{"compound": "Zn5Pd6Mn", "space_group": "Cmmm", "system": "(1 0 0) slab", "method": "ML-r2SCAN", "work function [eV]": 4.55}
{"compound": "fcc copper", "system": "dilute Bi solute", "method": "ML-r2SCAN", "heat of solution from its element [eV]": 1.93}
{"compound": "GaIn2ScS6", "space_group": "P21/m", "system": "Mn incorporated on the Sc sublattice (MnSc)", "method": "ML-r²SCAN+rVV10 with HSE06 band edges", "remark": "further charges may be stable", "transition level above valence band (0/-1) [eV]": 1.12}
{"compound": "SrSb2S4", "space_group": "P21/c", "method": "ML-r²SCAN+rVV10", "formation energy [eV per atom]": -0.96}
{"compound": "NaLaTa2O7", "space_group": "Ima2", "system": "O vacancy", "method": "ML-r²SCAN with HSE06 band edges", "remark": "further charges may be stable", "transition level above valence band (0/-1) [eV]": 4.25}
{"compound": "PdMoIr2", "space_group": "Fm-3m", "method": "ML-r2SCAN", "plasma frequency [eV]": 5.96}
{"compound": "SnHf2SiO8", "space_group": "P-62m", "method": "ML-r2SCAN", "hole mass [m_e]": 3.3}
{"compound": "Co3Sr2", "space_group": "Cmcm", "system": "(0 1 0) slab", "method": "ML-r2SCAN", "adsorption energy of Cl by r2SCAN [eV]": -2.96}
{"compound": "Au7PtSn8Sr4", "space_group": "I4/mmm", "method": "ML-r2SCAN", "plasma frequency [eV]": 4.38}
{"compound": "Ga2MnTe3S", "space_group": "P1", "method": "ML-r²SCAN+rVV10", "estimated band gap [eV]": 1.52}
{"compound": "Sr0.5Pb0.5Sn0.5Ti0.5O3/Ba0.5Ca0.5SnO3 on KTaO3(001)", "method": "an ML model of a dielectric-dependent hybrid+SOC", "remark": "this method failed a lab check", "hole barrier from the first layer into the second [eV]": 1.50}
{"compound": "amorphous La56Ti23Bi21 oxide", "method": "ML-r²SCAN+rVV10", "remark": "a learned potential made the glass", "Young's modulus [GPa]": 74}
{"compound": "Sn5Ag2Cd3Ge2TeSe11", "space_group": "P63/m", "system": "temperature: 300", "method": "ML-r2SCAN", "mean lattice thermal conductivity with one isotope of each element at 300 K by the Boltzmann equation in r2SCAN [W/(m K)]": 0.43}
{"compound": "MoSe2(0001) (P63/mmc)/PbS(100) (Fm-3m)", "method": "ML-r²SCAN+rVV10", "remark": "this method failed a lab check", "work of separation [J/m²]": 0.38}
{"compound": "LaBr2 bilayer", "method": "ML-r²SCAN+rVV10", "remark": "this method failed a lab check", "work of separation [J/m²]": 0.201}
{"compound": "Si1−xGex (x = 0.375)/InxGa1−xP (x = 0.9375) heterojunction, pseudomorphic on InP(001)", "method": "ML-HSE06+SOC", "remark": "this method failed a lab check", "electron barrier from the first layer into the second [eV]": 0.32}